Estimates, from a fitted model

ML-estimated Young's modulus [GPa]:
Ti0.87V0.13C: 465
cubic Dy3Nb0.9Ta0.1O7 (space group Fm-3m): 201
MnCu2Sb: 75
Sc5Co2Ge4: 167
Nb3Rh3C (space group Fd-3m): 284
Hf3Al0.7Si1.3: 217
Hf3GeC2: 304
Pd0.06Ag2.94Al: 85
Ti0.55Ta0.396Mn0.044V0.01C: 485
Al0.9Zn0.1: 92
TiCrMo: 187
orthorhombic AgGaSn2Se6 (space group Fdd2): 38.6
Ti0.54Ta0.22V0.18Nb0.06C: 484
ZrC0.8918N0.0182: 401
YbMn2Bi2: 55
cubic ZrMn3.9Cd0.1CN4 (space group Fm-3m): 238
trigonal Be2.99Y0.01N1.5Bi0.5 (space group P-3m1): 176
FeCoAs4: 239
Rb3Sm2Ti2Ag3O10: 96
Li2.7As0.4Se0.3: 59
Ti2CS0.5Te0.5: 253
CuIn13: 34.3
HfCoMoC3: 376
Ti3O2C3N2: 237
Nb2AlC0.2N0.8: 277
V0.75Mo0.25: 116
Na3Mg9Sb6P: 44.8
cubic CdTiPt2Sb2 (space group F-43m): 114
AgAsS: 38.2
cubic Lu0.06Eu0.94O0.96 (space group Fm-3m): 138
Dy0.97Gd0.03: 61
Ba3Ni2Ir2: 35.3